# A fitted model's guesses for real and hypothetical materials (not first-principles results)

ML-r2SCAN+U+rVV10 gives the orthorhombic Cu7O22Sc10 (010) surface [Cmmm, no. 65] an ionization potential of 6.49 eV.

ML-DFT-r2SCAN gives the orthorhombic O2W (011) surface [P212121, no. 19] an ionization potential of 4.75 eV.

ML-DFT-r2SCAN predicts that the orthorhombic BaS2Zn (100) surface [Pnma, no. 62] has an ionization potential of 5.19 eV.

ML-DFT-PBEsol gives the monoclinic BeO3Si (11-1) surface [C2/c, no. 15] an ionization potential of 7.74 eV.

ML-DFT-r2SCAN gives the triclinic Ba2N6Ra3Si2 (001) surface [P-1, no. 2] an ionization potential of 1.41 eV.

ML-DFT-r2SCAN predicts that the tetragonal Al2As4CdGe (102) surface [I-42m, no. 121] has an ionization potential of 5.38 eV.

ML-r2SCAN+rVV10 gives the orthorhombic Ag3Sc6Se8Te4Tl3 (110) surface [Fmm2, no. 42] an ionization potential of 5.15 eV.

ML-DFT-r2SCAN predicts that the orthorhombic Ge2O7Sr3 (100) surface [Cmc21, no. 36] has an ionization potential of 3.93 eV.